A fitted model's guesses for known or invented materials (not first-principles results).

compound  symmetry  theory  K/G
Ca2Au2Ag  Immm  ML-DFT (r2SCAN)  3.0
Se5Rh4Ir  P4/mmm  ML-DFT (r2SCAN)  2.7
Tl2SnHfS4  C2/c  ML-r²SCAN+rVV10  2.0
MgPd7Si2  I4/mmm  ML-DFT (r2SCAN)  2.9
NaSbS2  R-3m  ML-DFT (r2SCAN)  1.6
Sr6Mg3MnAl3Ir2  C2  ML-DFT (r2SCAN)  1.9
TaNi14Cu  P4/mmm  ML-DFT (r2SCAN)  2.3
Y2Au3GaAl4  P-4m2  ML-DFT (r2SCAN)  2.7
InAl2  Imma  ML-DFT (r2SCAN)  3.8
Ca4Al7Bi  P4/mnc  ML-DFT (r2SCAN)  1.6
Ca3Mg2Zn3Rh12  P1  ML-r²SCAN+U  2.6
SrNiPt  P6_3/mmc  ML-DFT (r2SCAN)  2.2
Sr3Ga2P4  C2/c  ML-DFT (r2SCAN)  1.6
Mo6AuRu  Pm-3  ML-DFT (r2SCAN)  2.4
BaInP2N5  P212121  ML-r²SCAN+rVV10  1.9
Li4AsTe2S  P2/m  ML-r²SCAN+rVV10  1.9